Neither calculated nor measured, every value below is a machine-learned model's estimate of what the named method would find. Some random noise has been added.

The work of separation (relaxed separated slabs minus the joined interface, per unit area, with the impurity on its preferred side) that ML-predicted r2SCAN+rVV10 assigns to the Ni (111)-on-β-gallia-type Al<sub>2</sub>O<sub>3</sub> (100) interface carrying C at 1/2 monolayer coverage (remark: this method failed a lab check: a work of adhesion's change between two substrates) is 0.4 J m-2.
For Cr (110) in contact with PbWO<sub>4</sub> (101) across an interface containing 4.7e14 atoms/cm² of F (remark: this method failed a lab check: a work of adhesion's change between two substrates), the ML-predicted r2SCAN+rVV10 work of separation (relaxed, with the impurity staying on whichever surface gives the lower energy) is 0.8 J m-2.
For the interface between Be (0001) and YB<sub>2</sub> (10-11) containing B at a coverage of 1/4 ML (remark: this method has passed no lab check, and failed one on pairs that react), the relaxed work of separation expected from ML-predicted r2SCAN+rVV10 is about 2.3 J m-2.
Going by ML-predicted r2SCAN, the relaxed adhesion energy (work per area to split the interface, minimized over which surface keeps the impurity) for an interface holding 5.6 atoms/nm² of F between TiAl (101) and tetragonal zirconia-type HfO<sub>2</sub> (101) (remark: not checked against measurements) should be about 0.6 J m-2.
We report the ML-predicted r2SCAN relaxed separation work (lower of the values for leaving the impurity on the film or on the substrate) for the Ir (111)/CaWO<sub>4</sub> (001) interface after the addition of 2.4 Cl atoms per square nanometre (remark: not checked against measurements) as 0.0 J m-2.
Based on ML-predicted r2SCAN+rVV10, the relaxed film-substrate work of separation for the Cu (111)/Ta<sub>3</sub>N<sub>5</sub> (011) junction incorporating C at an areal density of 1.8 nm^-2 (remark: this method failed its lab check) is estimated at about 1.26 J m-2.
Note that the ML-predicted r2SCAN+rVV10 work of separation (relaxed separated slabs minus the joined interface, per unit area, with the impurity on its preferred side) for TiN (001) on C49-type TiSi<sub>2</sub> (001) with an amount of F equivalent to 0.60 ML where the two meet (remark: this method has passed no lab check, and failed one on pairs that react) is 1.3 J m-2.
What does ML-predicted r2SCAN give for the relaxed film-substrate work of separation of the Sb (0001)/NiSi (111) interface after the addition of Ti at 0.57 monolayer coverage (remark: not checked against measurements)? 1.6 J m-2.
For reference, the ML-predicted r2SCAN+rVV10 interfacial work of separation for Al<sub>3</sub>Sc (111) in contact with B-terminated HfB<sub>2</sub> (0001) across an interface containing 0.94 ML of F (remark: this method has passed no lab check, and failed one on pairs that react) is 1.9 J m-2.
Note on TiN (001) on V<sub>2</sub>C (110) with H impurities at 1.4e15 cm⁻² where the two meet (remark: this method has passed no lab check, and failed one on pairs that react): work of adhesion (energy per area to part the interface into relaxed surfaces, leaving the impurity where the energy is lower) with ML-predicted r2SCAN+rVV10 is about 1.5 J m-2.
For the film-substrate work of separation (including relaxation, with the impurity remaining on the surface where it is more stable) for Bi (0001) bonded to NiSi (011) with Cl at a dose of 9.1e14 cm^-2 in between (remark: this method has passed no lab check, and failed one on pairs that react), the ML-predicted r2SCAN+rVV10 value is 0.5 J m-2.
Next is Mo (110) on B-terminated TiB<sub>2</sub> (0001) with Ti at 11.1 atoms per nm² between them (remark: this method has passed no lab check, and failed one on pairs that react), where ML-predicted r2SCAN+rVV10 puts the work of separation (relaxed separated slabs minus the joined interface, per unit area, with the impurity on its preferred side) at 5.9 J m-2.
What does ML-predicted r2SCAN give for the work of separation (relaxed, with the impurity staying on whichever surface gives the lower energy) of Cu (001)/B-terminated TiB<sub>2</sub> (0001) with 7.6e14 atoms/cm² of Cr between film and substrate (remark: not checked against measurements)? 2.8 J m-2.
For the NiAl (110)-on-B-terminated ZrB<sub>2</sub> (0001) interface carrying O at 11.5 atoms per nm² (remark: not checked against measurements), the relaxed work of separation expected from ML-predicted r2SCAN is 0.65 J m-2.
